# Output of a DFT surrogate for real and hypothetical materials (not simulated directly)

rhombohedral CaPtF6(01-12) covered by tetragonal Cu2HgGeS4(110) by ML-r²SCAN+rVV10 (remark: this method failed a lab check) => separation work 0.38 J/m2
B impurity in Ti at T = 400 K by ML-r2SCAN => intergranular segregation free energy -0.46 eV
Ba2SrTeO6 [R-3], Na on Sr's site, in the growth that favours it most by ML-r²SCAN with HSE06 band edges (remark: further charges may be stable) => defect formation energy with E_F halfway between the VBM and CBM -0.92 eV
In(101) on Ga2O3(11−20) (corundum structure) by ML-r²SCAN+rVV10 (remark: this method failed a lab check) => ideal work of separation (W_sep) 0.69 J/m2
monolayer SnS2/As(0001) interface by ML-r²SCAN+rVV10 => unrelaxed interfacial cleavage energy 0.30 J/m2
P3121 GaPO4(0001) on I41/amd YVO4(100) by ML-r²SCAN+rVV10 (remark: this method failed a lab check) => separation work 1.53 J/m2
tetragonal Nb4Si (niobium silicide) [P4_2/mmc, #131] by ML-r²SCAN+rVV10, quasi-harmonic to first order => direction-averaged linear expansion coefficient α_L(300 K) computed with the r2SCAN functional 6.6 ppm/°C
monolayer phosphorene/TiN(110) interface by ML-r²SCAN+rVV10 with HSE06 band edges (remark: this method failed a lab check) => Φ_Bn 0.42 eV
La0.5Bi0.5ScO3/SrHfO3 interface (substrate: Ca0.5Pb0.5Zr0.5Hf0.5O3(001)) by an ML model of a dielectric-dependent hybrid with spin–orbit coupling (remark: this method failed a lab check) => conduction band offset E_c(second layer) − E_c(first layer) 1.37 eV
La4Bi2SiN [Imma] by ML-r²SCAN+rVV10 => plasma frequency ω_p 1.93 eV
amorphous Si62B21Mg17 oxide by ML-r2SCAN (remark: a learned potential made the glass) => dielectric constant κ (static) 4.62
orthorhombic Y3Bi2S (yttrium bismuth sulfide) [Immm, #71] by ML-r²SCAN+rVV10 => ΔH_f -1.47 eV/atom
Ru(0001)/Li3PO4(010) (lithiophosphate type) by ML-r²SCAN+rVV10 (remark: this method failed a lab check) => ideal work of separation (W_sep) 0.78 J/m2
trigonal Li2Hf3CoIO13 [P3, #143] by ML-HSE06 => estimated VBM–CBM gap 3.24 eV
rhombohedral Cs3CdGeBi2Se7 [R3, #146] by ML-r2SCAN => ε_elec from r2SCAN 6.39
orthorhombic intermetallic LaAu5Ga3 [Cmcm, #63], neutral Ga vacancy, Ga-rich conditions by ML-r2SCAN => ΔE_f 0.93 eV